# A fitted model's guesses for materials that may not exist

ML-r2SCAN+rVV10 gives a neutral N vacancy (VN) in BH7PtN9 [C2/c, No. 15] (N-rich) a defect formation energy of -0.20 eV.